Estimated by a model fitted to DFT

Q: What does ML-estimated r2SCAN+rVV10 give for a film of molybdenum digermanide (001) [Pnma] on VNi₃ (101) [I4/mmm]?
A: The work of separation is 4.49 J/m^2.